Values estimated by a neural network for possibly hypothetical materials.

[ML-r2SCAN+U] Ba3ZrV2O9 (C2): formation energy from the elements = -3.17 eV/atom
[ML-HSE06 with spin–orbit coupling] interface of In0.9375Ga0.0625As with In0.5Ga0.5Sb, (001) orientation, at the in-plane lattice constant of GaAs (remark: this method failed a lab check): valence band offset ΔE_v (positive if lower in In0.5Ga0.5Sb) = -0.97 eV
[ML-hybrid DFT (HSE06)] Cs2HI (R-3m), (0001) face, from the bulk band edges: ionization potential = 5.34 eV
[ML-r2SCAN+rVV10 with HSE06 band edges] Au(111) on ZnF2(110) (rutile structure): Schottky barrier height for electrons = 1.50 eV
[ML-DD-RSH-CAM] Ce2Y3Tm3S12 (Cc), P on S's site (remark: further charges may be stable; 4f levels left out): transition level ε(0/-) measured from the VBM = 1.60 eV
[an ML model of a learned potential] amorphous As86Y9Sc5 oxynitride with 30% N: density ρ = 4.21 g/cm3
[ML-r2SCAN with HSE06's shift] a-Sn18Ge25Sb19Te38 (at.%) (remark: a learned potential made the glass; this method failed a lab check): estimated Tauc gap = 0.29 eV
[ML-DFT (r2SCAN)] RhOsO4 (P2/c), V_O^× center, μ_O at the O-rich limit: E_f = 3.66 eV
[ML-r2SCAN+rVV10] LaSm3 (Pm-3m) (remark: 4f levels left out): estimated energy gap = 0.00 eV
[ML-DFT (r2SCAN)] ZrGe2 on O-terminated diamond(001): areal energy density of the interface = -4.40 J m-2
[ML-r2SCAN with HSE06 band edges] CuBF4 (copper(I) tetrafluoroborate) (Pbca), V_F center (remark: further charges may be stable): transition level ε(0/-) measured from the VBM = 2.39 eV
[ML-DFT (r2SCAN)] PrRu3Nb2 (P6/mmm): electron-phonon resistivity at 300 K = 60 μΩ-cm
[ML-r2SCAN+rVV10 with HSE06 band edges] Ni (111) on a Ta2O5 (110) (B-type pentoxide structure) substrate: Schottky barrier height for electrons = 1.87 eV
[ML-DFT (r2SCAN)] PtCr2O8 (R3m), Pt and Cr on each other's sites, charge: 0: antisite pair formation energy (nearby sites) = 1.98 eV
[ML-hybrid DFT (HSE06)] SrY6Si3B6O24F2 (P3m1): optical dielectric constant = 3.04
[ML-hybrid DFT (HSE06)] a-(MgO)0.509(Al2O3)0.143(SiO2)0.248(Ta2O5)0.099 (remark: a learned potential made the glass): estimated electronic band gap taking tail states into account = 5.24 eV